Estimated by a model fitted to DFT

Within ML-estimated r2SCAN+rVV10, Pmmn Cu3Sn(021) on Im-3m Cr(110) is found to have a work of separation per unit area of 3.32 J/m².
Within ML-estimated r2SCAN+rVV10, orthorhombic GeS (001)/orthorhombic SrH2 (100) is found to have a work of separation per unit area of 0.43 J/m².
Within ML-estimated r2SCAN+rVV10, P-62m Pd2Si(10-10) on R-3m PtCoO2(11-20) is found to have a work of separation per unit area of 2.54 J/m².
rhombohedral KLuS2 (10-14)/rock-salt LiI (110) was studied in ML-estimated r2SCAN+rVV10, where its work of separation per unit area equals 0.4 J/m².
Within ML-estimated r2SCAN+rVV10, tetragonal BaTiO3 (100)/sulvanite-type Cu3VSe4 (100) is found to have a work of separation per unit area of 0.99 J/m².
P-3m1 ZrTe2(0001) on Fd-3m Ge(111) was studied in ML-estimated r2SCAN+rVV10 (remark: this method failed a lab check: work of separation), where its work of separation per unit area equals 0.89 J/m².
Within ML-estimated r2SCAN+rVV10, cubic NbO (100)/cubic VN (100) is found to have a work of separation per unit area of 3.77 J/m².
Pm-3m TbZn(111) on P-3m1 Er2O2Se(0001) was studied in ML-estimated r2SCAN+rVV10 (remark: this method failed a lab check: work of separation), where its work of separation per unit area equals 1.84 J/m².
Within ML-estimated r2SCAN+rVV10, P63/mmc Re(10-10) on I-42m Cu2HgSiTe4(110) (remark: this method failed a lab check: work of separation) is found to have a work of separation per unit area of 2.51 J/m².
Within ML-estimated r2SCAN+rVV10, hexagonal CuS (0001)/tetragonal Sr3Ti2O7 (001) (remark: this method failed a lab check: work of separation) is found to have a work of separation per unit area of 0.8 J/m².
Within ML-estimated r2SCAN+rVV10, zinc-blende AlSb (100)/tetragonal Sr3Ti2O7 (001) is found to have a work of separation per unit area of 1.08 J/m².
Within ML-estimated r2SCAN+rVV10, cubic RuAl (100)/cubic LaZn (110) is found to have a work of separation per unit area of 4.29 J/m².
Pt (001) deposited on rhombohedral oxyfluoride-structured YOF (0001) was studied in ML-estimated r2SCAN+rVV10 (remark: this method failed a lab check: a work of adhesion's change between two substrates), where its interface separation energy equals 0.5 J/m².
Within ML-estimated r2SCAN+rVV10, Ba(110) on MoB2(01−12) (rhombohedral MoB2 structure) (remark: this method has passed no lab check, and failed one on pairs that react) is found to have an interface separation energy of 2.2 J/m².
Within ML-estimated r2SCAN+rVV10, Pt3Sn (111) deposited on olivine-structured BeAl2O4 (101) (remark: this method failed a lab check: a work of adhesion's change between two substrates) is found to have an interface separation energy of 1.31 J/m².
Within ML-estimated r2SCAN+rVV10, hexagonal LaGa2 (10-11)/rhombohedral B6As (01-12) (remark: this method failed a lab check: work of separation) is found to have a work of separation per unit area of 2.16 J/m².
Within ML-estimated r2SCAN+rVV10, Pm-3n Mo3Ge(100) on Pa-3 MgTe2(100) (remark: this method failed a lab check: work of separation) is found to have a work of separation per unit area of 2.37 J/m².
CrB-type NiB (010)/tetragonal WSi2 (001) was studied in ML-estimated r2SCAN+rVV10, where its work of separation per unit area equals 2.92 J/m².
Within ML-estimated r2SCAN+rVV10, cubic CoSi2 (110)/anti-ThCr2Si2-type Gd2BiO2 (001) is found to have a work of separation per unit area of 2.57 J/m².
Within ML-estimated r2SCAN+rVV10, Zn(0001) on NaF(110) (rock salt structure) (remark: this method failed a lab check: a work of adhesion's change between two substrates) is found to have an interface separation energy of 0.53 J/m².
Within ML-estimated r2SCAN+rVV10, c-BN (110)/cubic LaAlO3 (110) is found to have a work of separation per unit area of 2.07 J/m².
monoclinic Ni3Sn4 (001)/pyrite-type CuS2 (100) was studied in ML-estimated r2SCAN+rVV10, where its work of separation per unit area equals 1.23 J/m².
Al (111) deposited on tugarinovite-structured WO2 (111) was studied in ML-estimated r2SCAN+rVV10 (remark: this method has passed no lab check, and failed one on pairs that react), where its interface separation energy equals 2.13 J/m².
Im-3m Na(110) on Pm-3m TiTc(100) was studied in ML-estimated r2SCAN+rVV10, where its work of separation per unit area equals 1.4 J/m².